Approximate values from a learned model (not first-principles results)

formula  symmetry  functional  mean electron mass [m_e]
H₂CN₄O₃  Pa3̄  ML-r2SCAN+rVV10  15
CsTiSnBr6  C2  ML-r2SCAN+rVV10  13
Dy₄FNa₅O₁₆Si₄  I4̄  ML-r2SCAN  0.5
MgS₁₀V₄  Amm2  ML-r2SCAN+U  4
Co₂F₈LiRb₃  P3̄m1  ML-r2SCAN+U+rVV10  12
GeO₆Ra₂Zr  Fm3̄m  ML-r2SCAN  0.6
BaMo₂O₁₆V₄  P2₁/c  ML-r2SCAN+U  8
K3FeO5  Cmcm  ML-r2SCAN  8
Ba₃Sn₂Sr  Ibam  ML-r2SCAN  0.25
Cl₆Ga₂H₄Mo₄O₂  P2₁/c  ML-r2SCAN+rVV10  4
BeAlSbTe  P3m1  ML-HSE06 with spin-orbit coupling where it matters, over all directions  0.4
La2H4S  P-421m  ML-r2SCAN  1.0
Ca₃Mg₄O₂₄Te₈Zn  Ama2  ML-r2SCAN  2.0
S10H14Br2Ir  P-1  ML-r2SCAN+rVV10  11
O₉P₂Pb₂V  P2₁/c  ML-r2SCAN+U  15
P₂S₈Se  C2/m  ML-r2SCAN+rVV10  0.8
CoFeO₈V₂  C2/m  ML-r2SCAN+U  5
SrCoNbO5  C2/c  ML-r2SCAN+U  10
MgMoO₄·H₂O  P1̄  ML-HSE06 with spin-orbit coupling where it matters, over all directions  5
SrSm2Zr2Sn4Se16  I41/amd  ML-r2SCAN+rVV10  0.4
Cd₂₇Se₄Te₂₃  F4̄3m  ML-r2SCAN+rVV10  0.10
As₂F₁₂Zn  P1̄  ML-r2SCAN+rVV10  0.7
Ag₂Cu₃F₁₂Rb  R3  ML-r2SCAN  4
NbO₄Se₄TaTl₆  C2/c  ML-r2SCAN  0.9